Surrogate-model predictions

{"compound": "Ta5B6(010)/Zr3AlN(010)", "method": "surrogate r2SCAN+rVV10", "ideal work of separation (W_sep) [J m-2]": 5.2}
{"compound": "HfH2(101)/Ti3Al(0001)", "method": "surrogate r2SCAN+rVV10", "ideal work of separation (W_sep) [J m-2]": 3.42}
{"compound": "Cr5B3(001)/GdTaO4(001)", "method": "surrogate r2SCAN+rVV10", "remark": "this method failed a lab check: work of separation", "ideal work of separation (W_sep) [J m-2]": 2.89}
{"compound": "Pb(001) coating on B-ended TaB2(0001) (aluminium diboride structure)", "method": "surrogate r2SCAN+rVV10", "remark": "this method has passed no lab check, and failed one on pairs that react", "separation work [J m-2]": 1.29}
{"compound": "Nb2AlC(0001)/ZnGeAs2(110)", "method": "surrogate r2SCAN+rVV10", "remark": "this method failed a lab check: work of separation", "ideal work of separation (W_sep) [J m-2]": 3.23}
{"compound": "Fm-3m HfC(100) on F-43m LiAlGe(110)", "method": "surrogate r2SCAN+rVV10", "remark": "this method failed a lab check: work of separation", "ideal work of separation (W_sep) [J m-2]": 1.4}
{"compound": "Rh(001) coating on NiGe(111) (MnP structure)", "method": "surrogate r2SCAN+rVV10", "remark": "this method has passed no lab check, and failed one on pairs that react", "separation work [J m-2]": 4.26}
{"compound": "Mo3Al2C(100)/Nb3Al2C(100)", "method": "surrogate r2SCAN+rVV10", "ideal work of separation (W_sep) [J m-2]": 4.9}
{"compound": "CuPd(110) coating on ZnF2(100) (rutile structure)", "method": "surrogate r2SCAN+rVV10", "remark": "this method has passed no lab check, and failed one on pairs that react", "separation work [J m-2]": 0.53}
{"compound": "LaRh2(100)/Ba2HfS4(001)", "method": "surrogate r2SCAN+rVV10", "remark": "this method failed a lab check: work of separation", "ideal work of separation (W_sep) [J m-2]": 1.29}
{"compound": "trigonal Si3N4(10-10)/LiBr(110)", "method": "surrogate r2SCAN+rVV10", "ideal work of separation (W_sep) [J m-2]": 1.29}
{"compound": "Nb3Sn(111)/CoSn2(100)", "method": "surrogate r2SCAN+rVV10", "ideal work of separation (W_sep) [J m-2]": 2.67}
{"compound": "ZrSiS(001)/ZrRh3(100)", "method": "surrogate r2SCAN+rVV10", "ideal work of separation (W_sep) [J m-2]": 2.27}
{"compound": "BaAg5(0001)/Au(100)", "method": "surrogate r2SCAN+rVV10", "ideal work of separation (W_sep) [J m-2]": 2.41}
{"compound": "I4/mcm Mo2B(001) on C2/c Cu6Sn5(001)", "method": "surrogate r2SCAN+rVV10", "ideal work of separation (W_sep) [J m-2]": 3.2}
{"compound": "TiGe2(111)/CrB(111)", "method": "surrogate r2SCAN+rVV10", "ideal work of separation (W_sep) [J m-2]": 2.73}
{"compound": "Cu3Sn(001)/Ni(110)", "method": "surrogate r2SCAN+rVV10", "ideal work of separation (W_sep) [J m-2]": 3.19}
{"compound": "Ta(110) coating on Zr-ended Zr2SnC(0001) (211 MAX structure)", "method": "surrogate r2SCAN+rVV10", "remark": "this method has passed no lab check, and failed one on pairs that react", "separation work [J m-2]": 4.09}
{"compound": "Ta2N(0001)/TiSb2(112)", "method": "surrogate r2SCAN+rVV10", "ideal work of separation (W_sep) [J m-2]": 3.78}
{"compound": "R-3m KYS2(0001) on Pnnm Bi2O2S(021)", "method": "surrogate r2SCAN+rVV10", "ideal work of separation (W_sep) [J m-2]": 0.69}
{"compound": "NbO(100)/Ir4Si5(001)", "method": "surrogate r2SCAN+rVV10", "ideal work of separation (W_sep) [J m-2]": 3.73}
{"compound": "In(001)/TeO2(101)", "method": "surrogate r2SCAN+rVV10", "remark": "this method failed a lab check: work of separation", "ideal work of separation (W_sep) [J m-2]": 0.66}
{"compound": "Pt2Te3(0001)/BaSnF6(11-20)", "method": "surrogate r2SCAN+rVV10", "remark": "this method failed a lab check: work of separation", "ideal work of separation (W_sep) [J m-2]": 0.25}
{"compound": "Fe4N(110)/bcc W(100)", "method": "surrogate r2SCAN+rVV10", "ideal work of separation (W_sep) [J m-2]": 5.15}